Approximate values from a learned model for materials that may not exist

We ran ML-r2SCAN meta-GGA on Mg₂HfSnO₆ (#146) and found that its electronic polarisability is 12.9 Å³ per formula unit.

When Ba₄YScTi₃O₁₃ (#166) is calculated with ML-r2SCAN meta-GGA, the isochoric specific heat at 298 K is 0.427 J/(g K).

We ran ML-r2SCAN meta-GGA on La₂RhC₂ (#164) and found that its interband ε2 (1 eV) is 14.3.

We ran ML-r2SCAN meta-GGA on IrMoO2 (R-3) and found that its size of the spin polarisation at Fermi level is 1.9 %.

When YbCuB₄ (#1) is calculated with ML-r2SCAN meta-GGA, the lowest plasma frequency is 1.30 eV.

When Ga6Sc2Ag (C2/m) is calculated with ML-r2SCAN meta-GGA, the formation energy with spin-orbit coupling is -0.39 eV/atom.

When Sc3GaCe2O9 (C2) is calculated with ML-r2SCAN meta-GGA, the hydrostatic bulk modulus is 167 GPa.

We ran ML-r2SCAN meta-GGA on Nb3Ge4B5W4 (Pm) and found that its interband ε2 (5 eV) is 14.8.